ML-r2SCAN+rVV10 gives Pnnm CuSe2(101) on Pm-3m TmIn3(100) (remark: this method failed a lab check) a work of separation of 2.43 J/m².
ML-r²SCAN predicts that ScBeSn₂PS₇ (P3̄m1) has an electronic permittivity by r2SCAN of 8.4.
ML-HSE predicts that the S_Hg defect in ordered Hg₀.₅Zn₀.₅S (Pmn2₁) (remark: further charges may be stable) has a transition level above valence band (+1/0) of 0.46 eV.
ML-r2SCAN+rVV10 with HSE06 band edges gives TiN(001) on MgGa₂O₄(001) an electron barrier of 0.45 eV.